Properties predicted by machine learning (not first-principles results).

When P-3m1 Ta2C(0001)/R-3c LaAlO3(10-14) is calculated with ML-r²SCAN+rVV10 with HSE06 band edges (remark: this method failed a lab check), the electron barrier is 1.1 eV.
We ran ML-r²SCAN+rVV10 on Zn(BF4)2 [C2/c] and found that its hole mass is 17 m_e.
We ran ML-r²SCAN+rVV10 on Ba2InBTe5 [Cmc21] and found that its hole mass is 0.9 m_e.
When S8H12La2O3 [P-1] is calculated with ML-r²SCAN+rVV10, the hole mass is 5 m_e.
When amorphous SiO2/HfO2 with a mixed-oxide dipole layer (75% Ag, 25% Po) is calculated with ML-r²SCAN (remark: a learned potential made the glass; this method failed a lab check; the HfO2 is largely crystalline), the threshold shift is -0.92 V.
When Mg3NiO4 [Pmn21] is calculated with ML-r²SCAN, the mean lattice thermal conductivity with one isotope of each element at 300 K by the Boltzmann equation in r2SCAN is 38 W/(m K).
When an Ag(111) coating on SiO2(001) (α-cristobalite type) is calculated with ML-r²SCAN+rVV10 with HSE06 band edges, the electron barrier is 3.5 eV.
We ran ML-r²SCAN+rVV10 with HSE06 band edges on a Ga atom occupying an Ag lattice site (GaAg) in CaAg2SiSe4 [I222] (remark: further charges may be stable) and found that its transition level above valence band (+1/0) is 0.1 eV.
When Ba3GeF8 [I4/mmm] is calculated with ML-r²SCAN, the electron effective mass is 1.2 m_e.
We ran ML-r²SCAN on the Bi–Ir antisite pair in triclinic IrBi3O7 [P-1] (charge: 0) and found that its energy to exchange two nearby atoms is 1.8 eV.
When a RuAl(110) coating on X2 oxyorthosilicate-structured Y2SiO5(001) is calculated with ML-r²SCAN+rVV10 with HSE06 band edges, the electron barrier is 3.2 eV.
When NbW14Mo [Cmmm] is calculated with ML-HSE06, the predicted band gap is 0.0 eV.
We ran ML-r²SCAN on crystalline MoYC2 on top of a-Al2O3 (remark: a learned potential made the glass) and found that its unrelaxed work of separation is 2.6 J/m².
We ran ML-r²SCAN+rVV10 on P63mc GaN(11-20)/Fm-3m Cs2SnCl6(110) (remark: this method failed a lab check) and found that its work of separation is 0.3 J/m².
We ran ML-r²SCAN on BaSc2ZnNi2Ag2 [R3m] and found that its plasma frequency is 3.5 eV.
When Ru on Mg's site in MgCd7S8 [F-43m] is calculated with ML-r²SCAN+rVV10 with HSE06 band edges (remark: further charges may be stable), the transition level above valence band (+1/0) is 1.2 eV.
We ran ML-HSE06 on Ca2Ir3Ge4Si [P-3m1] and found that its predicted band gap is 0.0 eV.
We ran ML-r²SCAN on the (11-20) facet of KPuTeSe [R3m] and found that its surface energy is 0.5 J/m2.
We ran ML-r²SCAN with HSE06 band edges on a vanadium atom occupying a Ge lattice site in Ge(SeO3)2 [Pa-3] (defect formation energy minimized over growth conditions) (remark: further charges may be stable) and found that its formation energy with Fermi level in mid gap is 0.3 eV.
We ran ML-r²SCAN with HSE06 band edges on antisite La on the In sublattice (LaIn) in BaLa2In2Se7 [P42/mnm] (remark: further charges may be stable) and found that its transition level above valence band (+1/0) is 0.3 eV.
We ran ML-r²SCAN+rVV10 on Ba6As2SF [P21/c] and found that its formation energy is -1.7 eV/atom.
We ran ML-r²SCAN+rVV10 on the (0 0 1) facet of PbGa7O9F7 [P2] and found that its surface energy is 1.0 J/m2.
We ran ML-r²SCAN+rVV10 on NaMg4As3 [P4/mmm] (remark: without LO-TO splitting) and found that its highest zone-center phonon is 326 cm-1.
We ran ML-r²SCAN with HSE06 band edges on a Se atom occupying an As lattice site (SeAs) in GaAs [F-43m] (remark: further charges may be stable) and found that its transition level above valence band (+1/0) is 1.4 eV.
We ran ML-r²SCAN on Ti4Cr2C3Si3 [C2/c] and found that its formation energy is -0.6 eV/atom.
When the (116) surface of Na2Y6Ti31S40 [P42/mmc] is calculated with ML-r²SCAN, the work function is 3.6 eV.
We ran ML-r²SCAN+rVV10 on double-layer MoSr2Se4 (remark: this method failed a lab check) and found that its work of separation is 0.32 J/m².
When the (210) surface of MnO [Fm-3m] is calculated with ML-r²SCAN+U+rVV10, the ionization potential is 4.2 eV.
When the (0001) facet of Y3Al4O [P63/mmc] is calculated with ML-r²SCAN, the work function is 3.1 eV.
We ran ML-r²SCAN on AgSmP4O12 [C2/c] and found that its shear modulus is 30 GPa.
When Ba2Sr2Ga3Sn4Ge [I23] is calculated with ML-r²SCAN, the plasma frequency is 2.1 eV.
When the (0 0 1) facet of Sr3Sn4 [Immm] is calculated with ML-r²SCAN, the surface energy is 0.4 J/m2.